Surrogate-model predictions

| Crystal | Functional | Remark | Work of separation [J m-2] |
|---|---|---|---|
| rhombohedral B6As(0001)/TiO2(101) (I41/amd) junction | ML-estimated r2SCAN+rVV10 | - | 2.29 |
| P63/mmc RhTe(10-11) on F-43m AlAs(110) | ML-estimated r2SCAN+rVV10 | this method failed a lab check: work of separation | 1.23 |
| tetragonal Zr3Si(100)/monoclinic InGa3N4(010) [wurtzite (11-20)] junction | ML-estimated r2SCAN+rVV10 | this method failed a lab check: work of separation | 3.51 |
| L10 NbIr(110)/tetragonal SrO2(001) junction | ML-estimated r2SCAN+rVV10 | this method failed a lab check: work of separation | 4.77 |
| orthorhombic Sc2Te3(001)/sulvanite-type Cu3TaTe4(110) junction | ML-estimated r2SCAN+rVV10 | - | 0.69 |
| cubic TmAu(111)/tetragonal HfSiS(001) junction | ML-estimated r2SCAN+rVV10 | - | 1.45 |
| I4/mmm Bi2O2Se(103) on Pm-3m BaSnO3(110) | ML-estimated r2SCAN+rVV10 | - | 1.04 |
| orthorhombic Ni2Ge(001)/orthorhombic Ca2Si(100) junction | ML-estimated r2SCAN+rVV10 | this method failed a lab check: work of separation | 2.23 |
| Im-3m Mo(110) on Pnma Ca2GeO4(100) | ML-estimated r2SCAN+rVV10 | this method failed a lab check: work of separation | 0.83 |